Q: What does ML-r2SCAN+rVV10 give for a rhombohedral RbLuO2 (10-14)/cubic CoSi2 (110) stack (remark: this method failed a lab check)?
A: The work of separation W_sep is 1.07 J/m².

Q: What does ML-r2SCAN+rVV10 give for a two-layer Nb2Te slab (remark: this method failed a lab check)?
A: The ideal work of separation is 0.520 J/m².

Q: What does ML-r2SCAN with HSE06 band edges give for the Ti2Ga3/3C-SiC (110) contact (remark: this method failed a lab check)?
A: The Schottky barrier Φn is 0.45 eV.

Q: What does ML-r²SCAN give for the interface between crystalline ZrIrN2 and a-HfO2, with 4.5 interfacial O atoms per nm² (remark: a learned potential made the glass)?
A: The unrelaxed Wad is 4.31 J/m².